# Machine-learning estimates

With ML-r²SCAN, we obtain for orthorhombic RbCaZrF7 [Cmcm] a highest phonon frequency of 612 cm-1.

Calculations on tetragonal MgZnIn5 [P4/mmm] with ML-r²SCAN yield a bulk over shear modulus of 6.99.